Estimates for ideal, clean interfaces

I4/mmm Bi2O2Te(112) on Fm-3m PbS(111) / ML-estimated r²SCAN+rVV10 / work of separation per unit area: 0.49 J/m2
I4/mcm Nb5Si3(100) on Pm-3m Ni3Si(110) / ML-estimated r²SCAN+rVV10 / work of separation per unit area: 5.08 J/m2
film of Zn(0001) on SrMoO3(110) (cubic perovskite structure) / ML-estimated r²SCAN+rVV10 (remark: this method has passed no lab check, and failed one on pairs that react) / interface separation energy: 0.87 J/m2
ScAl3(111)/Rb2Se(111) / ML-estimated r²SCAN+rVV10 (remark: this method failed a lab check: work of separation) / work of separation per unit area: 0.57 J/m2
InGaN2(110) [wurtzite (10-10)]/AlInN2(110) [wurtzite (10-10)] / ML-estimated r²SCAN+rVV10 / work of separation per unit area: 3.83 J/m2
Pd3S(110)/FeNi3(100) / ML-estimated r²SCAN+rVV10 / work of separation per unit area: 3.73 J/m2
TiAl(110)/Pr2O2S(0001) / ML-estimated r²SCAN+rVV10 (remark: this method failed a lab check: work of separation) / work of separation per unit area: 1.33 J/m2
film of Y(0001) on Sr-terminated SrMoO3(001) (cubic perovskite structure) / ML-estimated r²SCAN+rVV10 (remark: this method has passed no lab check, and failed one on pairs that react) / interface separation energy: 1.68 J/m2
film of RuAl(110) on Sb2O3(100) (valentinite structure) / ML-estimated r²SCAN+rVV10 (remark: this method failed a lab check: a work of adhesion's change between two substrates) / interface separation energy: 0.81 J/m2
TiW(100) [bcc (100)]/ZrC(100) / ML-estimated r²SCAN+rVV10 / work of separation per unit area: 3.2 J/m2
W2C(101)/Co2MnGe(111) / ML-estimated r²SCAN+rVV10 / work of separation per unit area: 5 J/m2
ZrMo2(110)/Ca3SiO(001) / ML-estimated r²SCAN+rVV10 (remark: this method failed a lab check: work of separation) / work of separation per unit area: 1.72 J/m2